Machine-learning estimates, not calculations

We ran surrogate HSE06 on one Re atom in place of a host Si atom adjacent to one S atom in place of a host C atom in 4H-SiC in P63mc (remark: shallow levels aren't counted) and found that its thermodynamic +3/+2 level above the valence band is 0.63 eV.
We ran ML-HSE06 on an extra, interstitial Mn atom beside a H atom at an interstitial site in alpha-quartz GeO2 in P3121 and found that its neutral binding energy is 2.32 eV.
When O on C's site next to interstitial Ni in diamond is calculated with ML-estimated HSE06, the charge-conserving binding energy for O_C(0) + Ni_i(0) → O_C–Ni_i(0) is 2.72 eV.
When As on Zr's site next to Si on Zr's site in monoclinic ZrO2 in P21/c is calculated with ML-estimated HSE06, the binding energy with pair and constituents neutral is 0.5 eV.
When As replacing a N atom next to Zn in place of one Si atom in Si2N2O in Cmc21 is calculated with surrogate HSE06 (remark: shallow levels aren't counted), the transition level above valence band (+3/+2) is 0.55 eV.
When Cu(i) [0] in polar orthorhombic HfO2 is calculated with ML-predicted r2SCAN, the kinetic barrier to long-range diffusion is 1.24 eV.
When a nearest-neighbor pair of a Mg atom occupying a B site and substitutional As on the N sublattice in cubic BN is calculated with ML-predicted HSE06 (remark: shallow levels aren't counted), the transition level for 0/-1 relative to the VBM is 2.51 eV.
When a complex of an interstitial F atom and an extra Na atom between lattice sites at nearest-neighbour separation in diamond cubic Si in Fd-3m is calculated with ML-HSE06, the complex binding energy for total charge 0 is 0.82 eV.